Properties predicted by machine learning for known or invented materials (not calculations)

Calculations on P2Te [R-3] with ML-HSE06+D3 yield an estimated energy gap of 0.5 eV.
Calculations on Cs3LiIrO4 [C2/c] with ML-HSE06+D3 yield an estimated energy gap of 2.5 eV.
With ML-HSE06, we obtain for CoNb₄Se₈ [#194] an estimated energy gap of 0.0 eV.
Calculations on MnP₄O₁₁ [#81] with ML-HSE06 yield an estimated energy gap of 5.6 eV.
Calculations on ordered ZnSe₀.₂S₀.₈ [#82] with ML-DD-r2SCANH with spin-orbit coupling yield an estimated energy gap of 3.6 eV.
With ML-DD-r2SCANH, we obtain for Cr₂(PO₄)Br [#14] an estimated energy gap of 4.4 eV.
Calculations on Ta₂RuSi₂ [#1] with ML-HSE06 yield an estimated energy gap of 0.0 eV.
With ML-G0W0 with spin-orbit coupling, we obtain for KAg₂NbSe₄ [#40] an estimated energy gap of 2.5 eV.